Machine-learning estimates (not calculations).

We ran ML-r2SCAN with HSE06 band edges on a NbAu2/InGaAs2(001) Schottky contact (remark: this method failed a lab check) and found that its φ_Bn is -0.05 eV.
When a ScNi2Ga/GaN(10-10) Schottky contact is calculated with ML-r2SCAN with HSE06 band edges (remark: this method failed a lab check), the φ_Bn is 0.81 eV.
We ran ML-r2SCAN with HSE06 band edges on a Zr2Ni/InGaAs2(110) Schottky contact (remark: this method failed a lab check) and found that its φ_Bn is -0.13 eV.
When a TiZn3/Si(111) Schottky contact is calculated with ML-r2SCAN with HSE06 band edges (remark: this method failed a lab check), the φ_Bn is 0.34 eV.
When a TaS2/AlGaSb2(001) Schottky contact is calculated with ML-r2SCAN with HSE06 band edges (remark: this method failed a lab check), the φ_Bn is 0.53 eV.
We ran ML-r2SCAN with HSE06 band edges on a TiRe/AlGaN2(0001) Schottky contact (remark: this method failed a lab check) and found that its φ_Bn is 0.82 eV.
When a Cr3Ga/InP(001) Schottky contact is calculated with ML-r2SCAN with HSE06 band edges (remark: this method failed a lab check), the φ_Bn is 0.36 eV.
We ran ML-r2SCAN with HSE06 band edges on an YAu/InAlAs2(110) Schottky contact (remark: this method failed a lab check) and found that its φ_Bn is 0.30 eV.
We ran ML-r2SCAN with HSE06 band edges on VSb2 on Ge(111) (remark: this method failed a lab check) and found that its φ_Bn is 0.67 eV.
When TiSi2 on c-BN(110) is calculated with ML-r2SCAN with HSE06 band edges (remark: this method failed a lab check), the φ_Bn is 2.93 eV.
We ran ML-r2SCAN with HSE06 band edges on a ScCu2Ga/GaN(0001) Schottky contact (remark: this method failed a lab check) and found that its φ_Bn is 1.01 eV.
When a PtGe/ZnO(0001) Schottky contact is calculated with ML-r2SCAN with HSE06 band edges (remark: this method failed a lab check), the φ_Bn is 0.28 eV.